{"formula": "VNi6AsSe2S6", "sg": "P1", "xc": "ML-DFT (r2SCAN)", "modulus of elasticity in shear [GPa]": 45}
{"formula": "BaPtZn2", "sg": "R3m", "xc": "ML-DFT (r2SCAN)", "modulus of elasticity in shear [GPa]": 20}
{"formula": "C19H17N", "sg": "P2/m", "xc": "ML-r²SCAN+rVV10", "modulus of elasticity in shear [GPa]": 4.8}
{"formula": "C8H10O3", "sg": "P-1", "xc": "ML-r²SCAN+rVV10", "modulus of elasticity in shear [GPa]": 6}
{"formula": "SrMnCl4", "sg": "I41/amd", "xc": "ML-r²SCAN+rVV10", "modulus of elasticity in shear [GPa]": 10}
{"formula": "Ti3Co2C2N3", "sg": "I4/mmm", "xc": "ML-DFT (r2SCAN)", "modulus of elasticity in shear [GPa]": 175}
{"formula": "Cs3Ag2CdCl9", "sg": "P-3m1", "xc": "ML-r²SCAN+rVV10", "modulus of elasticity in shear [GPa]": 16}
{"formula": "Er3Cd5", "sg": "Cmmm", "xc": "ML-DFT (r2SCAN)", "modulus of elasticity in shear [GPa]": 28}